Estimated by a model fitted to DFT

Calculations on the orthorhombic CuSbS2 (001)/SnSe (010) (Cmcm) interface with ML-predicted r2SCAN+rVV10 yield a work of separation of 0.45 J/m².

With ML-predicted r2SCAN+rVV10, we obtain for the tetragonal BiOI (001)/chalcopyrite CaGeN2 (001) interface a work of separation of 0.45 J/m².